Neural-network predictions for possibly hypothetical materials (not simulated directly).

ML-r2SCAN+rVV10 gives Ru(0001) on a Sn-terminated Ti2SnC(0001) substrate (remark: this method failed a lab check) a separation work of 3.60 J/m². ML-DD-r2SCANH with spin-orbit coupling predicts that AgCdCuSnTe4 (I-4) has a predicted band-gap energy of 0.42 eV. ML-r2SCAN predicts that AgLi3O8Si2Zn2 (P222) has a heat of formation of -2.24 eV per atom. ML-r2SCAN predicts that Be3GeK6S16Sn4 (I-4) has an ε_s of 8.5. ML-r2SCAN+U predicts that F7K2W (C2/c) has a heat of formation of -2.97 eV per atom. an ML model of a learned potential predicts that melt-quenched amorphous Si19Ge17Se32Te32 has a specific mass of 4.14 g/cm³. ML-r2SCAN+rVV10 with HSE06 band edges gives the SiO2(101) [I-42d]/LuNbO4(010) [C2/c] interface a VBO (SiO2 − LuNbO4) of -0.48 eV. ML-r2SCAN+rVV10 with HSE06 band edges predicts that the CaF2(111) [Fm-3m]/SrCuAs(10-10) [P63/mmc] interface has a VBO (CaF2 − SrCuAs) of -6.87 eV. ML-r2SCAN gives amorphous Zn78Lu17Si5 oxide (remark: a learned potential made the glass) a total dielectric constant (electronic + ionic) of 12.7. ML-r2SCAN on a learned potential's paths predicts that Ba_i diffusion in AsBa5 (C2/m) (path: the easiest) has a migration energy ΔE_m of 0.21 eV. ML-HSE06+SOC predicts that the In0.5Al0.0625Ga0.4375As/GaAs interface (substrate: InP(001)) (remark: this method failed a lab check) has a VBO (In0.5Al0.0625Ga0.4375As − GaAs) of -0.20 eV. an ML model of the study of a defect (r2SCAN+rVV10, against HSE06's band edges) gives interstitial H in BeSc2Te4 (Pnma) (remark: further charges may be stable) a ΔE_f of the defect at midgap under optimal growth conditions for its formation of 1.68 eV.